Compound & Symmetry & System & Theory & Remark & Result \\
\hline
single-layer α-In$_{2}$Se$_{3}$ (tetrahedral In down) on an IrTe$_{2}$ electrode & - & - & ML-r2SCAN+rVV10 & - & energy per unit area to separate the interface into unrelaxed slabs 0.3 J/m^2 \\
melt-quenched amorphous In–Ge–Sb–S (16 at.% In, 5 at.% Ge, 19 at.% Sb and 60 at.% S) & - & - & ML-r2SCAN+D3 & a learned potential made the glass & formation energy -0.4 eV per atom \\
rhombohedral ordered Mg$_{0.5}$Cd$_{0.5}$Te & R3m, No. 160 & Sb-for-Te substitution (SbTe) & ML-r2SCAN+rVV10 with HSE06 band edges & further charges may be stable & (1-/0) acceptor level above the valence band 0.7 eV \\
Ag3TaSe4 & P-43m & (100) surface, from the bulk band edges & ML-r2SCAN+rVV10 & - & valence band maximum below the vacuum level 4.6 eV \\
orthorhombic Mn3 Pd1 Si1 & P2$_{1}$2$_{1}$2$_{1}$, No. 19 & - & ML-r2SCAN meta-GGA & - & plasma frequency 1.8 eV \\
melt-quenched amorphous Si–As–Te (22 at.% Si, 45 at.% As and 33 at.% Te) & - & - & ML-r2SCAN meta-GGA & a learned potential made the glass & static relative permittivity ε$_{r}$ 14 \\
melt-quenched amorphous SiYON (22.1 at.% Si, 18.1 at.% Y, 37.1 at.% O and 22.7 at.% N) & - & - & ML-r2SCAN meta-GGA & a learned potential made the glass & formation energy -2.6 eV per atom \\
monoclinic B3 H1 K2 N4 & P2$_{1}$/c, No. 14 & - & ML-HSE06 with spin-orbit coupling where it matters, averaged at 300 K, over all directions & - & ⟨m$_{h}$*⟩ (HSE06) 2.2 m_e \\